ML estimates for possibly hypothetical materials.

With ML-r2SCAN with HSE06's shift, we obtain for amorphous Zr44La41Ni15 oxide (remark: a learned potential made the glass; this method failed a lab check) a predicted E_Tauc of 4.74 eV.

Calculations on Ca3CrPd12 (space group P4/mmm) with ML-r2SCAN meta-GGA yield an enthalpy of formation of -0.40 eV/atom.

With ML-r2SCAN+rVV10, we obtain for bilayer TaFeHf3 (remark: this method failed a lab check) a separation work of 0.386 J/m^2.

With ML-r2SCAN0, we obtain for O12Sb5Tb3 (space group I-43m) a clamped-ion dielectric permittivity ε(∞) of 4.14.

Calculations on amorphous Al oxynitride with 22% N with an ML model of a learned potential yield a volumetric mass density of 2.98 g/cm^3.

With ML-HSE06 + spin-orbit coupling, we obtain for a Hg0.125Zn0.5Mg0.375S0.6875Se0.3125/GaAsP (P content 37.5%) heterostructure grown on GaAs(001) (remark: this method failed a lab check) a VBO (first layer − the second layer) of -1.31 eV.

Calculations on the (201) surface plane of Cu2GaPt3 (space group Cmmm) with ML-r2SCAN meta-GGA yield a work function φ of 5.07 eV.

With ML-r2SCAN meta-GGA, we obtain for MoN3Na3 (space group Cc) a bulk modulus of 56 GPa.

Calculations on CaMgO7P2 (space group P-1) with ML-r2SCAN meta-GGA yield a clamped-ion dielectric permittivity ε(∞) of 2.69.

Calculations on ordered Sr0.5Ca2.5Sb2 (space group P-3m1) with ML-r2SCAN+rVV10 yield an enthalpy of formation of -1.22 eV/atom.

Calculations on calcium molybdate (001) (I4_1/a) covered by praseodymium dihydride (111) (Fm-3m) with ML-r2SCAN+rVV10 (remark: this method failed a lab check) yield an interface separation energy of 1.13 J/m^2.

With ML-r2SCAN meta-GGA, we obtain for Ca4O12SnZr3 (space group P-1) (remark: without LO-TO splitting) a highest-frequency Γ mode without LO–TO splitting of 759 cm-1.

Calculations on beryllium(0001) on top of corundum-type gallium oxide (11−20) with ML-r2SCAN+rVV10 (remark: this method failed a lab check) yield a work of interfacial separation per unit area of 1.81 J/m^2.

With ML-r2SCAN meta-GGA, we obtain for Co2HfY2 (space group Immm) a bulk modulus of 84 GPa.

With ML-r2SCAN+rVV10, we obtain for P63/mmc V2AlC(0001) on P-31m SrSb2O6(10-12) (remark: this method failed a lab check) an interface separation energy of 4.04 J/m^2.

Calculations on single-layer gallium telluride supported on zirconium carbide (100) with ML-r2SCAN+rVV10 with HSE06 band edges (remark: this method failed a lab check) yield an n-type SBH of 0.49 eV.

With ML-r2SCAN meta-GGA, we obtain for FO8PaS2 (space group P-3m1) a predicted bandgap energy of 2.52 eV.

Calculations on a chromium nitride (100) (Fm-3m)/RbLaSe2(10-14) (R-3m) stack with ML-r2SCAN+rVV10 with HSE06 band edges yield a VBO (film − the substrate) of 0.75 eV.

With ML-r2SCAN with HSE06 band edges, we obtain for the point defect V_Sr in O4SnSr2 (space group I4/mmm) (in the growth that favours it most) (remark: further charges may be stable) a defect formation energy E^f for a mid-gap Fermi level of 1.58 eV.

With ML-r2SCAN+rVV10 with HSE06 band edges, we obtain for a Hf5Al3N(10-10) (P6_3/mcm)/Hf2N2S(01-11) (P-3m1) Schottky contact (remark: this method failed a lab check) an n-type SBH of 0.08 eV.

Calculations on AsBa2FeS5 (space group Pnma) with ML-r2SCAN+rVV10 and PBEsol+U yield a static k value of 12.3.

Calculations on the (110) surface of Sr2PN3 (space group Cmc21) with ML-r2SCAN meta-GGA yield an ionisation energy of 2.65 eV.

With ML-r2SCAN meta-GGA, we obtain for AgF4Pd (space group C2/c) a shear modulus G of 14.8 GPa.

With ML-r2SCAN with HSE06 band edges, we obtain for a RuZn3 contact to AlGaN2(0001) (remark: this method failed a lab check) an n-type SBH of 1.87 eV.

With ML-r2SCAN+rVV10, we obtain for amorphous hafnium strontium oxide (Hf0.9Sr0.1O1.9) (remark: a learned potential made the glass) a modulus of elasticity of 136 GPa.

With ML-RPBE, we obtain for the (001) surface plane of Rh2TiY2 (space group C2/c) a specific surface energy of 1.20 J/m^2.

Calculations on As3Cs5Si (space group Pnma) with ML-r2SCAN+rVV10 yield an average electron effective mass of 1.62 m0.

Calculations on Ca2AgZn5 (space group Cmcm) with ML-r2SCAN meta-GGA yield a predicted bandgap energy of 0.00 eV.

With ML-r2SCAN meta-GGA, we obtain for the (01-18) surface plane of KO6ScZn4 (space group R-3m) a specific surface energy of 0.94 J/m^2.

Calculations on a zirconium carbide contact to aluminum antimonide (001) with ML-r2SCAN meta-GGA yield an interface energy per unit area of 0.87 J/m^2.

With ML-r2SCAN+rVV10 on a learned potential's paths, we obtain for Ra interstitial migration in GeORa3 (space group Pnma) (ion charge: 2, path: the easiest) a migration barrier of 0.08 eV.

With ML-r2SCAN with HSE06 band edges, we obtain for an yttrium arsenide contact to aluminum antimonide (001) (remark: this method failed a lab check) an n-type SBH of 1.01 eV.